Q: What does ML-rev-vdW-DF2 give for MoRuB4 in Pmma?
A: The absolute value of the spin polarization at E_F is 3.2 %.

Q: What does ML-r²SCAN+rVV10 and r²SCAN give for ordered SrSe0.25S0.75 in R-3m?
A: The polaron binding energy for electrons is 62 meV.